Surrogate-model predictions for known or invented materials.

When Ag3BiO3 (silver bismuth oxide) (space group R-3) is calculated with ML-r2SCAN, the electronic band gap at the r2SCAN level without SOC is 1.5 eV.

When NaN5 (sodium nitride) (space group Pnma) is calculated with ML-r2SCAN with spin–orbit coupling, the SOC-induced spin-splitting parameter α (conduction band) is 0.000 eV Å.

We ran ML-r2SCAN+rVV10 on MgSe(100)/NaI(100) and found that its minimum distance across the interface d_min is 3.1 angstrom.

When Al2NiSn3F14 (aluminum nickel tin fluoride) (space group P2_1/m) is calculated with ML-r2SCAN+U, the VB1–VB2 splitting in the spin channel of the VBM is 0.02 eV.